Estimates for ideal, clean interfaces

With ML-predicted r²SCAN+rVV10, we obtain for P6222 TaGe2(0001) on P4/mbm Mo3B2(110) a work per unit area to separate the interface into two free surfaces of 4.2 J m-2.

With ML-predicted r²SCAN+rVV10, we obtain for the CrB-type vanadium monoboride (111)/chromium(110) interface (remark: this method has passed no lab check, and failed one on pairs that react) a reversible work per unit area to separate the interface into two free surfaces of 4.8 J m-2.

With ML-predicted r²SCAN+rVV10, we obtain for a zirconium diboride (11-20)/lead metaantimonate (10-12) stack (remark: this method failed a lab check: work of separation) a work per unit area to separate the interface into two free surfaces of 3.5 J m-2.

Calculations on a rhombohedral indium monoselenide (0001)/praseodymium oxysulfide (0001) stack with ML-predicted r²SCAN+rVV10 yield a work per unit area to separate the interface into two free surfaces of 0.5 J m-2.

Calculations on a Ta4N5(100)/Ca4Sb2O(001) stack with ML-predicted r²SCAN+rVV10 (remark: this method failed a lab check: work of separation) yield a work per unit area to separate the interface into two free surfaces of 1.1 J m-2.

With ML-predicted r²SCAN+rVV10, we obtain for a barium carbonate (001)/SrCaSn(100) stack a work per unit area to separate the interface into two free surfaces of 1 J m-2.

With ML-predicted r²SCAN+rVV10, we obtain for a thorium tetrachloride (001)/LiAlSi(100) stack a work per unit area to separate the interface into two free surfaces of 0.9 J m-2.

With ML-predicted r²SCAN+rVV10, we obtain for a TbMg(100)/LuRh2(100) stack a work per unit area to separate the interface into two free surfaces of 3.8 J m-2.

With ML-predicted r²SCAN+rVV10, we obtain for a trititanium aluminide (0001)/zinc gallate (111) stack (remark: this method failed a lab check: work of separation) a work per unit area to separate the interface into two free surfaces of 3.5 J m-2.

With ML-predicted r²SCAN+rVV10, we obtain for a dicalcium silicide (100)/strontium cyanamide (11-20) stack a work per unit area to separate the interface into two free surfaces of 0.8 J m-2.

With ML-predicted r²SCAN+rVV10, we obtain for Im-3m Cr(100) on P6/mmm TaB2(10-12) a work per unit area to separate the interface into two free surfaces of 3.7 J m-2.

With ML-predicted r²SCAN+rVV10, we obtain for an iridium(110)/tantalum disilicide (10-10) stack a work per unit area to separate the interface into two free surfaces of 6.1 J m-2.

With ML-predicted r²SCAN+rVV10, we obtain for an Y5Ge3(0001)/dititanium oxide (10-10) stack a work per unit area to separate the interface into two free surfaces of 3 J m-2.

With ML-predicted r²SCAN+rVV10, we obtain for a V6C5(0001)/fcc cobalt(100) stack a work per unit area to separate the interface into two free surfaces of 5.4 J m-2.

With ML-predicted r²SCAN+rVV10, we obtain for a fcc cobalt(100)/strontium bismuth tantalate (100) stack (remark: this method failed a lab check: work of separation) a work per unit area to separate the interface into two free surfaces of 1.9 J m-2.

Calculations on Fm-3m Th(100) on P41212 SiO2(100) with ML-predicted r²SCAN+rVV10 (remark: this method failed a lab check: work of separation) yield a work per unit area to separate the interface into two free surfaces of 2.7 J m-2.